Approximate values: calculated results with some random noise added.

For rhombohedral MoS2 (0001) deposited on tetragonal Ca4As2O (001), the conduction offset (film less substrate) expected from approximate r²SCAN+rVV10 with HSE06 band edges is about -2.02 eV.
For rhombohedral Al2O3 (01-12) deposited on orthorhombic GeF2 (101), approximate r²SCAN+rVV10 with HSE06 band edges gives the conduction offset (film less substrate) as about 2.27 eV.
For the conduction offset (film less substrate) of orthorhombic Ba2PdF6 (100) deposited on cubic SnTe (100), approximate r²SCAN+rVV10 with HSE06 band edges yields about 0.51 eV.
The conduction offset (film less substrate) for trigonal MgBr2 (0001) deposited on monoclinic Bi2Se3O10 (110), according to approximate r²SCAN+rVV10 with HSE06 band edges, is about 1.15 eV.
If approximate r²SCAN+rVV10 with HSE06 band edges is used for orthorhombic Ca3GeO (110) deposited on orthorhombic SrGa2Te4 (010), the resulting conduction offset (film less substrate) is 0.97 eV.
